## Ba1 Cd1 H4 (space group Pnma)
ML-HSE06 results
estimated bandgap energy: 3.73 eV

## F6 Ni1 Rb1 Sr1 (space group P2_1/c)
ML-HSE06 results
estimated bandgap energy: 3.20 eV

## Cd1 F8 Sc2 (space group C2/c)
ML-HSE06 results
estimated bandgap energy: 7.88 eV

## Cs9 Cu1 H3 Mn8 N6 O6 (space group P2_12_12_1)
ML-HSE06 results
estimated bandgap energy: 2.11 eV

## Ca(BF4)2 (space group P-42m)
ML-HSE06 results
estimated bandgap energy: 10.32 eV

## As1 O5 V1 (space group Cc)
ML-HSE06 results
estimated bandgap energy: 3.68 eV

## F1 Li3 O1 (space group Pm-3m)
ML-HSE06 results
estimated bandgap energy: 6.71 eV

## Ba6 O25 Sr4 V6 (space group P3)
ML-HSE06 results
estimated bandgap energy: 4.18 eV

## As2 Cs3 La3 O10 (space group Pnma)
ML-HSE06 results
estimated bandgap energy: 4.75 eV

## ordered AlAs0.5P0.5 (space group P-4m2)
ML-HSE06 results
estimated bandgap energy: 1.94 eV

## Cd2 Fe1 S9 Sn1 Zn5 (space group Cm)
ML-HSE06 results
estimated bandgap energy: 1.84 eV

## Ca1 O15 Ra4 Zr5 (space group R-3m)
ML-HSE06 results
estimated bandgap energy: 4.76 eV